# Estimates from a network trained on simulations for known or invented materials (not first-principles results)

ML-r²SCAN+rVV10 shifted to the HSE06 gap run on LuAs₂S₈ (P4̄n2, No. 118) finished: real part of the refractive index at 589 nm with the electric field perpendicular to c = 2.6
ML-r²SCAN run on Fe₄Te₇Ru₂₁ (Pbcn, No. 60) finished: T_D derived from the average phonon frequency = 313 K
ML-r²SCAN run on tungsten titanium platinum carbide (WTi₂PtC) (P4/mmm, No. 123) finished: luminous transmittance of a 10 nm thick film = 20 %
ML-r²SCAN run on cesium titanium germanide (CsTi₂Ge₁₇) (Fd3̄m, No. 227) finished: unscreened free-carrier plasma energy ħω_p = 1.7 eV
ML-r²SCAN run on BaPt₆Ga₁₂ intermetallic (R3̄m, No. 166) finished: C_abs/V of a small sphere in water (700–1350 nm) = 3.6 μm²/μm³
ML-r²SCAN+rVV10 run on Te16H14N2Sr (P21/m) finished: atomisation energy per atom = 2.8 eV/atom
ML-r²SCAN run on thulium indium germanide (Tm₆In₅Ge) (P2/m, No. 10) finished: average interband ε₂ between 800 and 2500 nm = 37
ML-r²SCAN+rVV10 run on ordered RbI₀.₅Cl₁.₅ (Pnma, No. 62) finished: F_vib(600 K) = -237 meV/atom